Machine-learning estimates for real and hypothetical materials (not calculations):

Calculations on the Cd$_2$SeTe(110)/ScAg$_4$ interface with ML-r2SCAN meta-GGA yield an interface energy of 0.0 J m-2.

Calculations on tetragonal Ti$_5$Si$_4$(001) on top of HfO$_2$(100) (Pca2$_1$) with ML-r2SCAN+rVV10 (remark: this method failed a lab check) yield a separation work of 2.1 J m-2.

Calculations on monoclinic Ti$_2$MnAgPd$_3$Pt$_9$ [Cm, No. 8] with ML-r2SCAN meta-GGA yield a resistivity ρ at 300 K of 34 μΩ cm.

With ML-HSE06 with spin–orbit coupling, we obtain for the CdSe$_{0.5625}$S$_{0.4375}$/In$_{0.875}$Al$_{0.125}$As$_{0.25}$P$_{0.75}$ heterojunction grown on GaSb(001) (remark: this method failed a lab check) an E$_v$(CdS$_{0.4375}$Se$_{0.5625}$) - E$_v$(In$_{0.875}$Al$_{0.125}$As$_{0.25}$P$_{0.75}$) of -0.7 eV.

Calculations on triclinic C$_{36}$H$_{36}$Fe$_2$O$_2$As$_2$Sn [P1, No. 1] with ML-r2SCAN+rVV10 yield an average electron effective mass of 9 m0.

With ML-r2SCAN meta-GGA, we obtain for P and Cu on each other's sites in triclinic Cu$_3$(PO$_4$)$_2$ [P$\bar{1}$, No. 2] (charge: 0) a ΔE for site exchange of a nearby atom pair of 4.8 eV.

Calculations on VMoRh3 [C2/c] with ML-r2SCAN meta-GGA yield an unscreened plasma frequency of 3.9 eV.

Calculations on tetragonal CuGaS$_2$ [P$\bar{4}$m2, No. 115] with ML-r2SCAN meta-GGA yield an isotopically pure average lattice thermal conductivity at room temperature (r2SCAN, BTE) of 14 W/m·K.

With ML-r2SCAN meta-GGA, we obtain for monoclinic Ca$_3$MgNb$_2$O$_9$ [P2$_1$/c, No. 14] a bulk modulus B of 152 GPa.

Calculations on orthorhombic La$_2$Co$_2$Ag [Imma, No. 74] with ML-r2SCAN meta-GGA yield a ΔH$_f$ of 0.0 eV per atom.

Calculations on BaRe3Si2Tc3Se11S6 [P-1] with ML-r2SCAN meta-GGA yield an isotopically pure average lattice thermal conductivity at room temperature (r2SCAN, BTE) of 2.2 W/m·K.

With ML-r2SCAN+rVV10 with HSE06 band edges, we obtain for cubic PrCd(100)/cubic C(111), coincidence cell 2 (remark: this method failed a lab check; 4f levels left out) a Schottky barrier to the conduction band of 4.1 eV.